Surrogate-model predictions

Calculations on a cubic Ta₃Al₂C (110)/cubic Na₂Te (110) stack with ML-r2SCAN+rVV10 (remark: this method failed a lab check: work of separation) yield an ideal work of separation (W_sep) of 1 J/m2.